Estimated by a model fitted to DFT

Crystal  Functional  Remark  Work of separation [J/m²]
hexagonal LiPd(10-11)/tetragonal WSi2(101)  surrogate r2SCAN+rVV10  -  2.9
hexagonal Pr(0001)/cubic SrCl2(111)  surrogate r2SCAN+rVV10  this method failed a lab check: work of separation  0.5
bcc Na(100)/loellingite FeAs2(101)  surrogate r2SCAN+rVV10  this method failed a lab check: work of separation  1.2
tetragonal NbAs(001)/B2 ErMg(110)  surrogate r2SCAN+rVV10  -  3.3
hexagonal TiSe(10-10)/cubic YZn(110)  surrogate r2SCAN+rVV10  -  1.6
PtSi(210) (MnP structure)–Be(0001) interface  surrogate r2SCAN+rVV10  this method has passed no lab check, and failed one on pairs that react  2.2
bcc V(100)/tetragonal Ta2B(101)  surrogate r2SCAN+rVV10  -  5.3
Fd-3m LuRh2(100) on Pnma CaTiO3(010)  surrogate r2SCAN+rVV10  this method failed a lab check: work of separation  2.4
AuCu3-type TmIn3(110)/post-perovskite CaPtO3(110)  surrogate r2SCAN+rVV10  this method failed a lab check: work of separation  3.9
Cmcm YGe3(001) on Fm-3m CaS(100)  surrogate r2SCAN+rVV10  this method failed a lab check: work of separation  0.7
P63/mmc PdTe(10-11) on Fm-3m Cu(111)  surrogate r2SCAN+rVV10  -  1.9
rhombohedral KDyS2(0001)/M'-GdTaO4(010)  surrogate r2SCAN+rVV10  -  0.3
cubic TiC(100)/cubic Laves phase ZrW2(110)  surrogate r2SCAN+rVV10  -  3.8
cubic YIr2(111)/cubic CdTe(100)  surrogate r2SCAN+rVV10  this method failed a lab check: work of separation  2.1
Pm-3m RuAl(110) on R3c Ag3AsS3(11-20)  surrogate r2SCAN+rVV10  this method failed a lab check: work of separation  1.9
LaScO3(010) (orthorhombic perovskite structure)–Ce(111) interface  surrogate r2SCAN+rVV10  this method failed a lab check: a work of adhesion's change between two substrates  2